Machine-learning estimates (not first-principles results).

* AuGa/ZrO2 interface: ML-r²SCAN (remark: a learned potential made the glass) work of separation W_sep without relaxation 1.00 J m⁻²
* IrSr/HfO2 interface: ML-r²SCAN (remark: a learned potential made the glass) work of separation W_sep without relaxation 2.42 J m⁻²
* largely disordered CaPt/ZrO2 interface, interfacial oxygen 4.5 nm⁻²: ML-r²SCAN (remark: a learned potential made the glass) work of separation W_sep without relaxation 3.56 J m⁻²
* CuTi/HfSiO4 interface: ML-r²SCAN (remark: a learned potential made the glass) work of separation W_sep without relaxation 2.28 J m⁻²
* crystalline NbC on amorphous HfSiO4 with 7 O/nm² between them: ML-r²SCAN (remark: a learned potential made the glass) work of separation W_sep without relaxation 1.46 J m⁻²
* W3Si on amorphous HfO2: ML-r²SCAN (remark: a learned potential made the glass) work of separation W_sep without relaxation 2.08 J m⁻²
* crystalline Ir3Ni/Al2O3 interface, interfacial oxygen 7 nm⁻²: ML-r²SCAN (remark: a learned potential made the glass) work of separation W_sep without relaxation 1.34 J m⁻²
* crystalline AlV on amorphous HfO2: ML-r²SCAN (remark: a learned potential made the glass) work of separation W_sep without relaxation 2.51 J m⁻²
* crystalline IrNbC2/Al2O3 interface, interfacial oxygen 4.5 nm⁻²: ML-r²SCAN (remark: a learned potential made the glass) work of separation W_sep without relaxation 2.23 J m⁻²
* Ag3Ba on amorphous SiO2: ML-r²SCAN (remark: a learned potential made the glass) work of separation W_sep without relaxation 1.53 J m⁻²
* largely disordered AgCo/Al2O3 interface, interfacial oxygen 2 nm⁻²: ML-r²SCAN (remark: a learned potential made the glass) work of separation W_sep without relaxation 1.61 J m⁻²
* W3Bi on amorphous ZrO2: ML-r²SCAN (remark: a learned potential made the glass) work of separation W_sep without relaxation 0.37 J m⁻²